SnHgAg2OSe3 (Cm, No. 8), neutral Ag vacancy defect, Ag-rich conditions
functional: ML-r²SCAN+rVV10
defect formation energy: 0.5 eV

Sc-Rh-Ga compound ScRhGa (Pnma, no. 62), neutral Sc monovacancy, scandium chemical potential at its upper limit
functional: ML-DFT-r2SCAN
defect formation energy: 3.3 eV